V2Cr2Ni6BiP6 (Amm2, no. 38) by ML-r²SCAN+rVV10 => volumetric mass density 7.15 g/cm³
ordered ZnSnAs1.5P0.5 (C2, no. 5) by ML-DFT (r2SCAN) => effective g_33 along the optimum direction 7 mV m/N